A fitted model's guesses for known or invented materials (not simulated directly).

Calculations on the δ-Ni2Si(001)/monoclinic InTaO4(010) interface with ML-r2SCAN+rVV10 with HSE06 band edges (remark: this method failed a lab check) yield an n-type SBH of 1.36 eV. Calculations on Mg2Ni9Ir [P4/mmm, No. 123] with ML-r2SCAN yield a plasma frequency of 4.08 eV. Calculations on TiFe3C3 [R-3m, No. 166] with ML-PBEsol yield a shear elastic modulus of 128 GPa. With ML-r2SCAN+U, we obtain for the (10-1) face of Lu2TlCdB5O14 [P2_1/m, No. 11] a surface energy of 0.95 J/m^2.